Estimates, from a fitted model

Columns: ML-estimated bulk modulus B [gigapascals]; ML-estimated heat conductivity [W/m·K]
Na₁.₀₀₂Al₁.₀₁₄Ga₀.₀₁Si₁.₉₇₉O₆: 137 6.4
B₅Ni₄: 243 32
Ni₄Pt₁₂Sc: 243 32
SnTe₂: 29.0 1.7
S₀.₀₄Te₀.₉₆: 19.7 1.4
Mg₄Sb₁₂Se: 40.5 1.4
Al₂NbO₈Ta: 189 2.3
NiO₄Sc₂: 179 6.5
Ba₂MnO₄: 89 1.7
Co₃Fe₂: 180 130
Zr2In3: 95 17
CdDy₂O₄ (#62): 133 3.0
GaNdS₃: 75 1.3
Cd₀.₈₅Be₀.₁₅Te: 44.0 1.7
GeH₅K: 11.2 1.9
TiB0.8274Zn1.1426: 146 29
Co₄LiSb₁₂: 93 5.1
GaH₃: 8.8 6.0
Ga₄O₉Sb₂: 83 3.6
SrYbGe4Mg0.02N6.98: 148 7.4
GdS₄Sb: 50 1.3
Mn₃O₁₁SSn₃: 94 2.4
Mg0.95Mn0.05H2O2: 41.6 12
In₆Se: 37.5 14
CdBr0.6I1.4: 18.3 0.70
BaSn₀.₇₅C₀.₂₅O₃: 129 3.6
ZrTe₄.₉S₀.₁ (#63): 24.7 5.1
Br₂Ca₃O₅W: 47.5 1.5
Pb₀.₀₁Zr₀.₉₉SiO₄: 231 12
R-3c Ca3Co2Se6: 52 1.2
GaTeAu2: 70 20
AlMn₂O: 118 13